Neural-network predictions (not simulated directly):

ML-r²SCAN run on LaZn3As3 in Ama2 finished: mean lattice thermal conductivity with one isotope of each element at 300 K by the Boltzmann equation in r2SCAN = 1.92 W/(m K)
ML-r²SCAN run on Sr2YGaS5 in Cmc21 finished: predicted band gap = 2.27 eV
ML-r2SCAN+rVV10 with HSE06 band edges run on film of P2/c ZnWO4(010) on Fm-3m CaO(100) finished: valence offset (film less substrate) = -1.58 eV
ML-HSE06 run on I3KNi in P6_3/mmc finished: electronic permittivity = 4.27
ML-r2SCAN+U+rVV10 run on Cs2Eu2Br3Cl3 in Cm finished: formation energy = -2.40 eV per atom
an ML model of the study of adsorption in HSE06+D4 (starting from r2SCAN's structures) run on HgS4Sc2(100) slab in Pnma finished: adsorption energy of H2O by HSE06+D4 = -1.00 eV
ML-r2SCAN+rVV10 run on TlAsSe2 in Cc finished: predicted band gap = 1.07 eV
ML-r2SCAN+rVV10 run on C16H14N4FeO6S4 in P-1 finished: electron effective mass = 4.6 electron masses
ML-r²SCAN run on Fe3Ni2Al3 in P63/mcm, (10-10) surface finished: adsorption energy of CO by r2SCAN = -1.74 eV
ML-GGA-PBEsol run on Cu3In5Sn(10-13) slab in P3m1 finished: surface energy = 0.70 J/m²
ML-r²SCAN run on NiTa4Au3 in I4/mmm finished: bulk modulus = 207 GPa
ML-r2SCAN+rVV10 with HSE06 band edges run on film of Cmcm TlI(111) on Immm LiC(101) finished: valence offset (film less substrate) = 1.49 eV